A fitted model's guesses for materials that may not exist (not simulated directly)

When Li₃TaO₄ (lithium orthotantalate) [Pmn2₁] is calculated with ML-HSE06 hybrid DFT, the clamped-ion dielectric permittivity ε(∞) is 2.82.

We ran ML-r2SCAN meta-GGA on a neutral oxygen monovacancy in Y₂BiThO₄ (yttrium bismuth thorium oxide) [P4/mmm] (O-rich growth conditions) and found that its defect formation energy is 6.48 eV.

We ran ML-r2SCAN with HSE06's shift on amorphous Ge21As79 (remark: a learned potential made the glass; this method failed a lab check) and found that its predicted optical band gap (Tauc) is 0.85 eV.

We ran ML-HSE06 hybrid DFT on La₂Cr₃H₇C₈O₁₅ [R-3] and found that its predicted E_gap is 3.74 eV.

We ran ML-r2SCAN meta-GGA on strontium in silver at 550 K and found that its intergranular segregation free energy is -0.92 eV.

We ran ML-HSE06 hybrid DFT on a-Ti₀.₅₅Si₀.₄₅O₁.₁₅N₀.₅₆₇ (remark: a learned potential made the glass) and found that its predicted energy gap including band tails is 2.89 eV.

When Co₇₅B₁₇Ta₈ metallic glass is calculated with ML-r2SCAN meta-GGA (remark: a learned potential made the glass), the material density is 9.65 g/cm^3.

We ran ML-DD-RSH-CAM on interstitial nitrogen in Pb(SCN)₂ (lead thiocyanate) [C2/c] (remark: further charges may be stable) and found that its (0/+) defect level above the top of the valence band is 1.31 eV.

We ran ML-r2SCAN meta-GGA on TbHf4Ni2Ge3 [P-1] and found that its formation energy from the elements is -0.72 eV/atom.

When YLuO3/Sr0.5Pb0.5TiO3 on LaScO3(001) is calculated with an ML model of a dielectric-dependent hybrid + spin-orbit coupling (remark: this method failed a lab check), the hole barrier from YLuO₃ into Sr₀.₅Pb₀.₅TiO₃ is -0.54 eV.

When Ba₄TeBr₄ [C2/m] is calculated with ML-r2SCAN+rVV10, the predicted E_gap is 0.00 eV.

When interstitial fluorine in RbLu₃F₁₀ (rubidium lutetium fluoride) [Fm-3m] is calculated with ML-HSE06 hybrid DFT (remark: further charges may be stable), the acceptor ionization energy (-/0) is 1.72 eV.

We ran ML-r2SCAN with hybrid band edges on amorphous Sc2Hf2O7 on GaN (remark: a learned potential made the glass; this method failed a lab check) and found that its electron barrier from GaN into Sc₂Hf₂O₇ is 1.80 eV.

When Al₄Si₃O₁₂ [C2/m] (temperature: 300) is calculated with ML-r2SCAN meta-GGA, the isotopically pure average lattice thermal conductivity at 300 K (r2SCAN, BTE) is 28.9 W/mK.

When Ca3SnTeSe2S [P31m] is calculated with ML-HSE06 hybrid DFT, the predicted E_gap is 1.31 eV.

When TiCr3P3F4 [C2/m] is calculated with ML-r2SCAN+rVV10, the predicted E_gap is 0.00 eV.

We ran ML-r2SCAN meta-GGA on BiNi₂Te₃ (bismuth nickel telluride) [Pmm2] and found that its free-carrier plasma frequency is 3.86 eV.

When ML TiS₃ contacted by Mo (110) is calculated with ML-r2SCAN+rVV10, the unrelaxed work of separation W_sep is 5.49 J m⁻².

We ran ML-r2SCAN+rVV10 on the (101) surface of CaRbPS₄ [P2₁/m] (from the bulk band edges) and found that its ionization potential is 5.10 eV.

We ran ML-r2SCAN meta-GGA on Sr2EuFeO6 [P21/c] (at 300 K) and found that its lattice thermal conductivity κ_pure of isotopically pure material is 2.76 W/mK.

When the (124) surface of intermetallic La₂PtGa [Amm2] is calculated with ML-r2SCAN meta-GGA, the E_vac − E_F is 2.97 eV.

When Co₇Ti₁₅LiTe₇O₄₄ [P2₁] is calculated with ML-r2SCAN+U (remark: without LO-TO splitting), the highest-frequency Γ mode without LO–TO splitting is 869 cm⁻¹.

When Cs3CdTe3 [C2/m] is calculated with ML-r2SCAN+rVV10 (remark: without LO-TO splitting), the highest-frequency Γ mode without LO–TO splitting is 176 cm⁻¹.

When the Ga₀.₆₈₇₅Al₀.₃₁₂₅N/Zn₀.₈₁₂₅Cd₀.₁₈₇₅O heterojunction, pseudomorphic on GaN(0001) is calculated with ML-HSE06 + spin-orbit coupling (remark: this method failed a lab check), the electron barrier from Al₀.₃₁₂₅Ga₀.₆₈₇₅N into Cd₀.₁₈₇₅Zn₀.₈₁₂₅O is -1.18 eV.

When As₁₀Se₃ [R-3m] is calculated with ML-r2SCAN+rVV10, the formation energy from the elements is -0.02 eV/atom.

When the LaInO₃/Bi₀.₅La₀.₅ScO₃ heterojunction, pseudomorphic on PrScO₃(001) is calculated with an ML model of a dielectric-dependent hybrid + spin-orbit coupling (remark: this method failed a lab check), the electron barrier from LaInO₃ into La₀.₅Bi₀.₅ScO₃ is -0.56 eV.

We ran ML-HSE06 on a learned potential's paths on diffusion of interstitial chlorine in Al₆Si₃GeCl₂O₁₆ [P-6c2] (ion charge: -1, path: the easiest) and found that its migration barrier E_m is 1.07 eV.

We ran ML-r2SCAN meta-GGA on intermetallic TaNiRh [Ama2] and found that its free-carrier plasma frequency is 2.77 eV.

When the orthorhombic SrN₆ (001)/cubic ThNiSn (100) interface is calculated with ML-r2SCAN+rVV10 (remark: this method failed a lab check), the work of separation per unit area is 1.23 J m⁻².

When GdAl34BN36 [P3m1] is calculated with ML-r2SCAN meta-GGA, the clamped-ion dielectric permittivity ε(∞) is 4.39.

We ran ML-HSE06 + spin-orbit coupling on AlAs0.6875Sb0.3125/GaP on GaAs0.375P0.625(001) (remark: this method failed a lab check) and found that its hole barrier from AlAs₀.₆₈₇₅Sb₀.₃₁₂₅ into GaP is 0.64 eV.

When the (111) surface of CoBr2 [P42/mnm] (from the bulk band edges) is calculated with ML-r2SCAN+U, the ionization potential is 7.10 eV.